Crystal; Space group; System; Method; Remark; Result
cubic LiCl(100) on cubic C(111), lattice match 2; -; -; ML-r²SCAN+rVV10 with HSE06 band edges; -; ΔE_v (film relative to the substrate) -1.4 eV
a-AlSiLaON (17.4 at.% Al, 13.9 at.% Si, 8.3 at.% La, 48.3 at.% O and 12.1 at.% N); -; -; ML-r2SCAN meta-GGA; a learned potential made the glass; predicted bandgap energy with band tails included 3.3 eV
junction between Si0.9375Ge0.03125Sn0.03125 and Zn0.375Cd0.0625Mg0.5625S0.75Se0.125Te0.125, strained to Si0.375Ge0.625 (001); -; -; ML-HSE06 + spin-orbit coupling; this method failed a lab check; ΔE_c (second layer relative to the first layer) 0.6 eV
Zn3CaLiAs7; No. 161; -; ML-GW (G₀W₀@r²SCAN); -; predicted VBM–CBM gap 1.4 eV
SnCaRb2O4; No. 82; -; ML-r2SCAN meta-GGA; -; effective hole mass 7 mₑ
Na3MoO5; P42/ncm; (100) surface, from the bulk band edges; ML-r2SCAN meta-GGA; -; E_vac − E_VBM 5.1 eV
SnZr2C; No. 194; -; ML-r2SCAN meta-GGA; -; resistivity ρ at 300 K 17 μΩ·cm
Be(0001) on KMgF3(110) (cubic perovskite structure); -; -; ML-r²SCAN+rVV10 with HSE06 band edges; -; n-SBH 3.5 eV
GaCuSiSe4; No. 82; substitutional nitrogen impurity at the selenium site (N_{Se}), under the most favorable growth conditions for the defect; ML-r²SCAN+rVV10 with HSE06 band edges; further charges may be stable; formation energy for E_F in the middle of the band gap 2.2 eV
interface between Pt3In and AlGaN2(10-10); -; -; ML-r²SCAN with HSE06 band edges; this method failed a lab check; n-SBH 2.4 eV
monolayer PtTe2 on Pd(111); -; -; ML-r²SCAN+rVV10 with HSE06 band edges; this method failed a lab check; n-SBH 1.0 eV
junction between LaScO3 and SrHfO3, strained to BaSnO3 (001); -; -; an ML model of a dielectric-dependent hybrid + spin-orbit coupling; this method failed a lab check; ΔE_c (second layer relative to the first layer) -0.2 eV
Pb3GeO5; No. 4; -; ML-G0W0 with spin-orbit coupling; -; predicted VBM–CBM gap 3.7 eV
WTeSe; No. 186; -; ML-r²SCAN+rVV10; -; bulk modulus K 47 GPa
CsZn2HP2O8; No. 2; -; ML-r2SCAN meta-GGA; -; rigidity modulus 15 GPa
(-112) Zn2In3Sb5Pt25 surface; No. 1; -; ML-r2SCAN meta-GGA; -; surface energy γ 1.3 J m⁻²